# Surrogate-model predictions (not calculations)

crystal, symmetry, system, functional, remark, result
PuCo3P2N2, C222, -, ML-r²SCAN, -, bulk modulus 187 GPa
AlLu3CaGeO9, "P2_1/c, no. 14", -, ML-HSE06, -, estimated bandgap energy 5.44 eV
CuBaSi, "P4/nmm, no. 129", -, ML-r²SCAN, -, Drude plasma energy ħΩ_p 3.87 eV
Cd4Se3Po, R3m, -, ML-r²SCAN+rVV10, -, "average lattice thermal conductivity κL at 300 K without isotope scattering (Boltzmann transport equation, r2SCAN) 2.49 W/mK"
Zr4O5N2, I4cm, -, ML-r²SCAN, -, ion-clamped dielectric constant (r²SCAN) 6.01
ordered Hg0.125Zn0.875Se, "F-43m, no. 216", "Se(i) diffusion, path: the easiest", ML-HSE06 on a learned potential's paths, -, activation energy for migration 0.35 eV
amorphous SiO2/HfO2 with an oxide layer of 75% W and 25% Dy, -, -, ML-r²SCAN, a learned potential made the glass; this method failed a lab check; the HfO2 is largely crystalline, ΔVt -0.201 V
InP, "P6_3mc, no. 186", Sn(In), ML-r²SCAN+rVV10 with HSE06 band edges, further charges may be stable, ε(+1/0) − Ev 1.45 eV
Ni2CoMoO6, Cmmm, -, ML-HSE06, -, estimated bandgap energy 2.14 eV
BiCoSe, "Pbca, no. 61", "(010) face, from the bulk band edges", ML-HSE06, -, VBM depth below vacuum 5.13 eV
amorphous Si18.9La17.8Y1.9O49.1N12.3, -, -, an ML model of a learned potential, -, mass density 4.75 g/cm3
Sn3Sc5, "P-6m2, no. 187", -, ML-r²SCAN, -, estimated bandgap energy 0.00 eV
BaCaNi2Hf4, Amm2, -, ML-r²SCAN, -, estimated bandgap energy 0.00 eV
B3 CaTe, -, temperature: 300, ML-r²SCAN, -, "average lattice thermal conductivity κL at 300 K without isotope scattering (Boltzmann transport equation, r2SCAN) 3.5 W/mK"
PtAg2Cs2S4, "C2/m, no. 12", -, ML-r²SCAN, -, estimated bandgap energy 0.31 eV
CuC2S2O6F6 bilayer, -, -, ML-r²SCAN+rVV10, this method failed a lab check, W_sep 0.162 J/m2